ML-r²SCAN predicts that monoclinic KTaS2 [P21/m, No. 11] has a predicted bandgap energy of 0.00 eV.

ML-r2SCAN+U gives K4PbZr3O12 [Im-3m] a predicted bandgap energy of 0.06 eV.

ML-r²SCAN predicts that Rb3Si2BiF14 [C2/m] has a predicted bandgap energy of 6.41 eV.

ML-r²SCAN gives orthorhombic Ba6Ru5Cu [Immm, No. 71] a predicted bandgap energy of 0.00 eV.

ML-r2SCAN+rVV10 predicts that C16H12N2S [P-1] has a predicted bandgap energy of 2.48 eV.

ML-r²SCAN gives Sr2Rh3Sb4 [P21212] a predicted bandgap energy of 0.00 eV.

ML-r²SCAN gives rhombohedral K2BaSe2 [R-3m, No. 166] a predicted bandgap energy of 2.78 eV.

ML-r2SCAN+rVV10 predicts that C7H6N4RuS2 [P21/c] has a predicted bandgap energy of 2.09 eV.